- Tl(0001) in contact with HfO2(001) (baddeleyite structure): ML-r2SCAN+rVV10 (remark: this method failed a lab check) work of separation 0.54 J/m²
- Cd(0001) in contact with LaInO3(010) (orthorhombic perovskite structure): ML-r2SCAN+rVV10 (remark: this method failed a lab check) work of separation 1.78 J/m²